About these data: all values are estimated by a machine-learned model of the named method and are neither calculated nor measured. Some random noise has been added.

For a film of W (110) on TaN (110) (rock salt structure) with 3.7 atoms/nm² of phosphorus at the interface (remark: this method has passed no lab check, and failed one on pairs that react), the work of separation (relaxed, with the impurity staying on whichever surface gives the lower energy) expected from surrogate r2SCAN+rVV10 is 3.11 J m⁻².
Within surrogate r2SCAN+rVV10, the relaxed work of separation (cost per unit area of detaching the film, with the impurity on the more favourable face) for the Cu (111)/ZrO2-ended BaZrO3 (001) (cubic perovskite type) interface after the addition of an amount of fluorine equivalent to 1/4 ML (remark: this method failed a lab check: a work of adhesion's change between two substrates) comes to 0.8 J m⁻².
At the surrogate r2SCAN+rVV10 level, the relaxed separation work for Au (001) bonded to NaF (001) (rock salt type) with 6.7e14 boron atoms per square centimetre in between (remark: this method failed a lab check: a work of adhesion's change between two substrates) is 0.5 J m⁻².
What does surrogate r2SCAN+rVV10 give for the work of separation of Cr (110) on Na2O (111) (antifluorite type) with boron at 13.5 atoms per nm² trapped beneath the film (remark: this method failed a lab check: a work of adhesion's change between two substrates)? 1.1 J m⁻².
Surrogate r2SCAN+rVV10 puts the interfacial work of separation (both surfaces relaxed, impurity retained by the one that binds it more strongly) for a film of Ni (111) on KTaO3 (110) (cubic perovskite type) with 1.0e15 phosphorus atoms per square centimetre at the interface (remark: this method failed a lab check: a work of adhesion's change between two substrates) at 0.97 J m⁻².
Note on Ti (0001) on ScN (001) (rock salt type) with 8.9 atoms/nm² of magnesium trapped beneath the film (remark: not checked against measurements): impurity-modified work of separation with surrogate r2SCAN is about 1.72 J m⁻².
At the surrogate r2SCAN+rVV10 level, the relaxed work of adhesion for the interface between Cr (110) and Si2N2O (010) (sinoite type) containing 9.3 nitrogen atoms per square nanometre (remark: this method failed its lab check) is about 1.6 J m⁻².
For In (101) on MgF2 (110) (rutile type) with magnesium impurities at 6.1e14 cm⁻² where the two meet (remark: not checked against measurements), the relaxed interfacial work of separation expected from surrogate r2SCAN is 0.53 J m⁻².
We consider Sb (0001) in contact with W2C (111) (ζ-Fe2N type) across an interface containing titanium at a dose of 1.1e15 cm^-2 (remark: not checked against measurements), for which the surrogate r2SCAN interfacial work of separation (both surfaces relaxed, impurity retained by the one that binds it more strongly) is 2.67 J m⁻².
[surrogate r2SCAN] The work of separation after relaxation for Pt (111)/ZnO (11-20) (wurtzite type) with oxygen impurities at 9.2e14 cm⁻² between film and substrate (remark: not checked against measurements) is about 0.4 J m⁻².
